A fitted model's guesses for real and hypothetical materials

Q: What does ML-r2SCAN meta-GGA give for BaAl2ThO6 (P31) (remark: without LO-TO splitting)?
A: The highest phonon wavenumber at q = 0 (without LO–TO splitting) is 796 1/cm.